Estimated by a model fitted to DFT

compound	method	remark	work of separation [J/m2]
C15 HfMo2 (111)/cubic BaO (100) interface	ML-estimated r2SCAN+rVV10	this method failed a lab check: work of separation	1.9
body-centered tetragonal In (101)/tetragonal CuAlSe2 (101) interface	ML-estimated r2SCAN+rVV10	this method failed a lab check: work of separation	0.7
trigonal Ge2As2Te5 (0001)/hexagonal CaAgP (10-10) interface	ML-estimated r2SCAN+rVV10	-	0.9
CoAl(110) on B-ended HfB2(0001) (aluminium diboride structure)	ML-estimated r2SCAN+rVV10	this method has passed no lab check, and failed one on pairs that react	4.5